Learned estimates of DFT results (not first-principles results).

We ran ML-r2SCAN meta-GGA on Ti2ZrTl(010) in Cmcm and found that its WF is 4.28 eV.

When Ba7Bi3O2 in I4/mmm is calculated with ML-r²SCAN+rVV10, the G is 19.1 GPa.

We ran ML-RPBE on YCo3Ge2(0001) in P6/mmm and found that its H adsorption energy (RPBE) is -0.70 eV.

When Cs2CdAg4S4 in Ibam is calculated with ML-r2SCAN meta-GGA, the static ε_r is 10.6.

We ran ML-r2SCAN meta-GGA on Sr2NiSi2O7(100) in P-42_1m (from the bulk band edges) and found that its IP is 6.23 eV.

When amorphous SiO2/HfO2 with a dipole layer of Rb oxide is calculated with ML-r2SCAN meta-GGA (remark: a learned potential made the glass; this method failed a lab check; the HfO2 is largely crystalline), the ΔVt is -2.192 V.

When the (11-20) surface of Li2PbGeS3 in R3m is calculated with ML-r2SCAN meta-GGA, the surface energy σ is 0.39 J m-2.

When MgZnTe2(112) in P-4m2 (from the bulk band edges) is calculated with ML-r²SCAN+rVV10, the IP is 5.73 eV.

We ran ML-r2SCAN meta-GGA on Ru2Si on AlGaSb2(110) and found that its γ_int is 0.75 J m-2.

We ran ML-HSE06 hybrid DFT on Gd2MgO4 in Cmce and found that its estimated band-gap energy is 4.80 eV.

We ran ML-r²SCAN with hybrid band edges on InGaAs2 with an a-P0.7Al0.3O2.2 overlayer (remark: a learned potential made the glass; this method failed a lab check) and found that its conduction band offset (CBO, P0.7Al0.3O2.2 relative to InGaAs2) is 4.92 eV.

When TiO2(101) (anatase structure) covered by NiAl(110) is calculated with ML-r²SCAN+rVV10 with HSE06 band edges, the electron Schottky barrier is 0.10 eV.

We ran ML-r²SCAN, from the Fermi surface on Ni4Ga3Ge in R3 and found that its average plasma frequency ω_p is 4.31 eV.

When the point defect V_O in AsOF3 in P2_1/c is calculated with ML-HSE06 hybrid DFT (remark: further charges may be stable), the ε(0/+) − E_v is 1.93 eV.

When BaLiCuAlSe4 in I-4 is calculated with ML-r²SCAN+rVV10, the ΔE_f is -1.22 eV/atom.

When CeO2(110) (fluorite type) covered by Cd(0001) is calculated with ML-r²SCAN+rVV10 with HSE06 band edges, the electron Schottky barrier is 0.93 eV.